Estimates for ideal, clean interfaces

Ce(001) on ThO2(111) (fluorite structure) by ML-predicted r2SCAN+rVV10 (remark: this method failed a lab check: a work of adhesion's change between two substrates) → work of separation W_sep 1.4 J/m²
rubidium auride oxide (110) with a zirconium tritelluride (10-1) overlayer by ML-predicted r2SCAN+rVV10 (remark: this method failed a lab check: work of separation) → work of separation W_sep 0.7 J/m²
divanadium carbide (010) with a copper(110) overlayer by ML-predicted r2SCAN+rVV10 → work of separation W_sep 3.45 J/m²
erbium(10-10) with a trinickel silicide (100) overlayer by ML-predicted r2SCAN+rVV10 → work of separation W_sep 4.07 J/m²